A machine-learned model estimated all of the following values to approximate the stated functional; they are not calculations or measurements. Some random noise has been added.

The work of separation (relaxed, with the impurity staying on whichever surface gives the lower energy) obtained with estimated r2SCAN+rVV10 for a layer of Pb(111) on a substrate of rutile-type MgF2(110) with 5.1e14 O atoms per square centimetre sandwiched between them (remark: this method failed a lab check: a work of adhesion's change between two substrates) is 0.8 J/m².
Estimated r2SCAN | SrO-ended cubic perovskite-type SrTiO3(001) covered first with B at a coverage of 1/3 ML and then with Co(0001) (remark: not checked against measurements) | relaxed work of separation | 2.47 J/m2
The short answer is that the estimated r2SCAN+rVV10 relaxed work of separation (impurity left on the energetically preferred surface) for Ti(0001) deposited over 10.0 atoms of C per square nanometre on Sr-ended SrHfO3(010) (orthorhombic perovskite structure) (remark: this method failed a lab check: a work of adhesion's change between two substrates) is 0.9 J/m².
For Rh(001) deposited over H at a dose of 5.8e14 cm^-2 on spinel-type MgGa2O4(001) (remark: this method failed a lab check: a work of adhesion's change between two substrates), the relaxed work of separation (cost per unit area of detaching the film, with the impurity on the more favourable face) expected from estimated r2SCAN+rVV10 is 1.1 J/m2.
[estimated r2SCAN] The relaxed work of adhesion for Pd(001) on Al2O3(11-20) (corundum structure) with a sheet density of 5.6e14 N atoms per cm² trapped beneath the film (remark: not checked against measurements) is 0.5 J/m².
For the Pt(001)/matlockite-type BiOCl(001) interface after the addition of 11.9 B atoms per square nanometre (remark: this method failed a lab check: a work of adhesion's change between two substrates), we find the estimated r2SCAN+rVV10 relaxed separation energy per unit area to be about 0.4 J/m².
The estimated r2SCAN+rVV10 value of the film-substrate work of separation (including relaxation, with the impurity remaining on the surface where it is more stable) for an overlayer of Au(001) on Y2SiO5(-111) (X2 oxyorthosilicate structure) with a sheet density of 9.2e14 Cl atoms per cm² at the buried interface (remark: this method failed a lab check: a work of adhesion's change between two substrates) is 1.13 J/m².
Note that the estimated r2SCAN+rVV10 work of adhesion (energy per area to part the interface into relaxed surfaces, leaving the impurity where the energy is lower) for the K(110)/Si-ended X1 oxyorthosilicate-type La2SiO5(010) junction incorporating an amount of Cl equivalent to 2.33 ML (remark: this method failed a lab check: a work of adhesion's change between two substrates) is 0.4 J/m².
If estimated r2SCAN is used for the Y(0001)-on-HfC(001) (rock salt structure) interface carrying 9.3e14 atoms/cm² of C (remark: not checked against measurements), the resulting relaxed separation energy per unit area is 1.6 J/m2.
Our estimated r2SCAN+rVV10 estimate of the relaxed separation work (lower of the values for leaving the impurity on the film or on the substrate) for Cr(110) on Si2N2O(110) (sinoite structure) with Cl at a dose of 1.3e15 cm^-2 where the two meet (remark: this method failed its lab check) is 0.6 J/m².
The table lists the estimated r2SCAN relaxed work of adhesion for the Os(0001)/β-YF3-type YF3(001) junction incorporating 8.0 atoms of B per square nanometre (remark: not checked against measurements) as about 0.3 J/m2.
For a film of Ir(111) on Al2O3(01-12) (corundum structure) with 3.1 atoms of O per square nanometre at the interface (remark: not checked against measurements), the estimated r2SCAN relaxed work of separation (cost per unit area of detaching the film, with the impurity on the more favourable face) is 0.85 J/m2.
The relaxed adhesion energy (work per area to split the interface, minimized over which surface keeps the impurity) for a layer of In(101) on a substrate of polar orthorhombic hafnia-type HfO2(100) with O impurities at 5.3e14 cm⁻² sandwiched between them (remark: this method failed a lab check: a work of adhesion's change between two substrates), according to estimated r2SCAN+rVV10, is 1.9 J/m².
The estimated r2SCAN+rVV10 prediction for the relaxed work of separation of Mg(0001) deposited over S at a coverage of 0.86 ML on W-ended tungsten carbide-type WC(0001) (remark: this method has passed no lab check, and failed one on pairs that react) is about 0.82 J/m².
Result for the Cu(111)/NiGe(210) (MnP structure) interface after the addition of 8.0e14 Cl atoms per square centimetre (remark: not checked against measurements), estimated r2SCAN level, work of separation: about 0.4 J/m2.
With estimated r2SCAN+rVV10, the work of separation after relaxation for Cu(111) bonded to NiGe(210) (MnP structure) with Cl at a coverage of 0.42 ML in between (remark: this method has passed no lab check, and failed one on pairs that react) is 0.6 J/m2.
Estimated r2SCAN+rVV10 puts the film-substrate work of separation (including relaxation, with the impurity remaining on the surface where it is more stable) for the Rh(111)-on-Ga2O3(100) (β-gallia structure) interface carrying O at an areal density of 10.4 nm^-2 (remark: this method failed a lab check: a work of adhesion's change between two substrates) at 0.39 J/m2.
